Within ML-HSE06 + SOC, an In0.125Al0.875N/In0.3125Al0.3125Ga0.375N heterostructure, (10−10) orientation, at the in-plane lattice constant of GaN (remark: this method failed a lab check) is found to have a hole barrier from In0.125Al0.875N into In0.3125Al0.3125Ga0.375N of -0.5 eV.
Si0.40625Ge0.59375/Si0.9375Sn0.0625 on Ge(001) was studied in ML-HSE06 + SOC (remark: this method failed a lab check), where its hole barrier from Si0.40625Ge0.59375 into Si0.9375Sn0.0625 equals 0.2 eV.
an AlN/In0.375Al0.1875Ga0.4375N heterostructure, (0001) orientation, at the in-plane lattice constant of GaN was studied in ML-HSE06 + SOC (remark: this method failed a lab check), where its hole barrier from AlN into In0.375Al0.1875Ga0.4375N equals -0.8 eV.
In0.75Ga0.25As0.5Sb0.5/In0.625Al0.375As on GaSb(001) was studied in ML-HSE06 + SOC (remark: this method failed a lab check), where its hole barrier from In0.75Ga0.25As0.5Sb0.5 into In0.625Al0.375As equals 0.5 eV.
a GaP/InAs0.8125P0.1875 heterostructure, (001) orientation, at the in-plane lattice constant of InP0.5625Sb0.4375 was studied in ML-HSE06 + SOC (remark: this method failed a lab check), where its hole barrier from GaP into InAs0.8125P0.1875 equals 0.2 eV.
Within ML-HSE06 + SOC, an In0.75Ga0.25As/Al0.875Ga0.125As0.4375Sb0.5625 heterostructure, (001) orientation, at the in-plane lattice constant of GaSb (remark: this method failed a lab check) is found to have a hole barrier from In0.75Ga0.25As into Al0.875Ga0.125As0.4375Sb0.5625 of 0.0 eV.
Within ML-HSE06 + SOC, an In0.3125Ga0.6875P/AlAs0.125P0.875 heterostructure, (001) orientation, at the in-plane lattice constant of GaAs (remark: this method failed a lab check) is found to have a hole barrier from In0.3125Ga0.6875P into AlAs0.125P0.875 of 0.4 eV.
Within ML-HSE06 + SOC, an InP/MgSe heterostructure, (001) orientation, at the in-plane lattice constant of GaAs (remark: this method failed a lab check) is found to have a hole barrier from InP into MgSe of 1.4 eV.
an In0.375Ga0.625As/In0.3125Al0.6875P heterostructure, (110) orientation, at the in-plane lattice constant of GaAs was studied in ML-HSE06 + SOC (remark: this method failed a lab check), where its hole barrier from In0.375Ga0.625As into In0.3125Al0.6875P equals 1.0 eV.
a Si0.375Ge0.5625Sn0.0625/Si0.875Ge0.125 heterostructure, (001) orientation, at the in-plane lattice constant of Si was studied in ML-HSE06 + SOC (remark: this method failed a lab check), where its hole barrier from Si0.375Ge0.5625Sn0.0625 into Si0.875Ge0.125 equals 0.7 eV.
Within ML-HSE06 + SOC, a Zn0.375Cd0.625Se/Al0.0625Ga0.9375As heterostructure, (001) orientation, at the in-plane lattice constant of In0.6875Al0.3125P (remark: this method failed a lab check) is found to have a hole barrier from Zn0.375Cd0.625Se into Al0.0625Ga0.9375As of -0.8 eV.
an InAs0.5P0.5/In0.125Al0.875As0.875P0.125 heterostructure, (001) orientation, at the in-plane lattice constant of GaAs0.3125P0.6875 was studied in ML-HSE06 + SOC (remark: this method failed a lab check), where its hole barrier from InAs0.5P0.5 into In0.125Al0.875As0.875P0.125 equals 0.5 eV.